{"compound": "Rb3Nb(O2)4(101)", "space_group": "Pbcn, no. 60", "system": "from the bulk band edges", "method": "ML-r²SCAN", "ionization energy [eV]": 4.17}
{"compound": "LaCuCo3(112)", "space_group": "I-4m2, no. 119", "method": "ML-BEEF-vdW, on RPBE's structures", "adsorption energy of O by BEEF-vdW [eV]": -1.46}
{"compound": "ScTaTi3VC6(011)", "space_group": "Immm, no. 71", "method": "ML-r²SCAN", "surface energy [J/m²]": 2.68}
{"compound": "Hf2C", "space_group": "Pbcn", "system": "neutral C vacancy, C-rich", "method": "ML-r²SCAN", "formation energy [eV]": 2.78}
{"compound": "Li2MgSiTe2S2(001)", "space_group": "C2, no. 5", "system": "from the bulk band edges", "method": "ML-HSE06", "ionization energy [eV]": 6.15}
{"compound": "C(SeO3)2", "space_group": "Pa-3", "system": "Mn on C's site, in the growth that favours it most", "method": "ML-r²SCAN with HSE06 band edges", "remark": "further charges may be stable", "formation energy with Fermi level in mid gap [eV]": 0.85}
{"compound": "P4/nmm LaOF(100) on Fd-3m Ge(100)", "method": "ML-r²SCAN+rVV10 with HSE06 band edges", "valence offset (film less substrate) [eV]": -3.93}
{"compound": "CaTiSe3(10-11)", "space_group": "P63/mmc, no. 194", "method": "ML-r²SCAN+rVV10", "work function [eV]": 5.35}
{"compound": "ErPO4", "space_group": "I41/amd", "system": "at 300 K", "method": "ML-r²SCAN", "isotopically pure lattice thermal conductivity [W/(m K)]": 16.6}
{"compound": "SiGe (87.5% Ge)/SiGe (59.375% Ge) heterojunction grown on AlAs(001)", "method": "ML-HSE06+SOC", "remark": "this method failed a lab check", "electron barrier from the first layer into the second [eV]": -0.19}
{"compound": "Sr3MnN3(110)", "space_group": "Cmcm, no. 63", "system": "from the bulk band edges", "method": "ML-r²SCAN", "ionization energy [eV]": 2.26}
{"compound": "Bi2CdO4", "space_group": "P-1, no. 2", "method": "ML-r²SCAN", "mean linear thermal expansion at 300 K [ppm/K]": 10.8}
{"compound": "ZnIn2O2Se2", "space_group": "C2, no. 5", "system": "at 300 kelvin", "method": "ML-r²SCAN+rVV10", "isotopically pure lattice thermal conductivity [W/(m K)]": 5.8}
{"compound": "KLiSi10O21", "space_group": "P2/c, no. 13", "method": "ML-r²SCAN", "electron effective mass [electron masses]": 0.56}
{"compound": "C18H10Ca2CuO14", "space_group": "P-1, no. 2", "method": "ML-r²SCAN+rVV10", "remark": "without LO-TO splitting", "highest zone-center phonon [cm⁻¹]": 3630}
{"compound": "MgMoO4", "space_group": "C2/m", "system": "Mo on Mg's site", "method": "ML-HSE06", "remark": "further charges may be stable", "transition level above valence band (0/-1) [eV]": 4.95}
{"compound": "Au", "space_group": "Fm-3m", "system": "dilute Cu solute", "method": "ML-r²SCAN", "heat of solution from its element [eV]": 0.02}
{"compound": "Cr(110) on BaF2(110) (fluorite structure)", "method": "ML-r²SCAN+rVV10 with HSE06 band edges", "electron barrier [eV]": 2.62}
{"compound": "Cr3Rh on amorphous HfO2", "method": "ML-r²SCAN", "remark": "a learned potential made the glass; this method failed a lab check", "effective work function [eV]": 4.08}
{"compound": "Pmmn RuB2(001) on Fm-3m LiF(100)", "method": "ML-r²SCAN+rVV10", "remark": "this method failed a lab check", "work of separation [J/m²]": 0.63}
{"compound": "glassy ZrO2-BaO (molar ratio 85:15)", "method": "ML-r²SCAN+rVV10", "remark": "a learned potential made the glass", "formation energy [eV/atom]": -3.63}
{"compound": "Pr2Si2O7", "space_group": "P-1, no. 2", "system": "Pr vacancy hopping, ion charge: 3, path: the easiest", "method": "ML-HSE06 on a learned potential's paths", "migration barrier [eV]": 2.86}
{"compound": "Ba3P14", "space_group": "P21/c, no. 14", "method": "ML-r²SCAN and r²SCAN+rVV10", "electronic permittivity": 6.95}
{"compound": "Ca5La5Co2Pb4(01-1)", "space_group": "P1, no. 1", "method": "ML-r²SCAN+rVV10", "work function [eV]": 2.91}
{"compound": "Ti2Nb6Al2Si4SnO24", "space_group": "P21/c, no. 14", "method": "ML-r²SCAN+D4", "static dielectric constant": 15.7}
{"compound": "Ca2InSiP", "space_group": "P21/m", "system": "at 300 K", "method": "ML-r²SCAN+rVV10", "isotopically pure lattice thermal conductivity [W/(m K)]": 2.07}
{"compound": "Ba3Sc2Ga2HO9", "space_group": "C2/m, no. 12", "method": "ML-r²SCAN", "electronic permittivity by r2SCAN": 4.02}
{"compound": "glassy Nb2O5–TiO2 (50.4 mol% Nb2O5, 49.6 mol% TiO2)", "method": "ML-r²SCAN+rVV10", "remark": "a learned potential made the glass", "Young's modulus [GPa]": 81}
{"compound": "a-SiO2/(Ce,W)Ox/a-HfO2 (Ce:W = 75:25 in the interlayer)", "method": "ML-r²SCAN", "remark": "a learned potential made the glass; this method failed a lab check; the HfO2 is largely crystalline", "threshold shift [V]": -0.487}
{"compound": "monolayer SnSe2 on Co(0001)", "method": "ML-r²SCAN+rVV10", "unrelaxed work of separation [J/m²]": 3.30}
{"compound": "LaNiPN(102)", "space_group": "P4/nmm, no. 129", "method": "ML-RPBE", "adsorption energy of OH by RPBE [eV]": -1.12}
{"compound": "TaFe8SiB4", "space_group": "Cm, no. 8", "method": "ML-r²SCAN", "formation energy [eV per atom]": -0.25}